ML-DFT (r2SCAN) predicts that SrSc$_2$RuSb in #129 has a Poisson's ratio of 0.268.
ML-DFT (r2SCAN) gives TiNb$_2$Mn$_3$ in #227 a Poisson's ratio of 0.301.
ML-DFT (r2SCAN) gives La$_6$Mg$_2$Ir$_8$Ru in #87 a Poisson's ratio of 0.369.
ML-DFT (r2SCAN) gives RhIr$_2$B$_2$ in #11 a Poisson's ratio of 0.366.
ML-DFT (r2SCAN) predicts that CaZrV$_4$Mo$_2$ in #99 has a Poisson's ratio of 0.320.
ML-DFT (r2SCAN) gives Dy$_2$OsO$_2$ in #139 a Poisson's ratio of 0.299.
ML-DFT (r2SCAN) predicts that Pd$_2$C in #162 has a Poisson's ratio of 0.396.
ML-DFT (r2SCAN) predicts that Mg$_5$Ta$_6$MnN$_{12}$ in #74 has a Poisson's ratio of 0.225.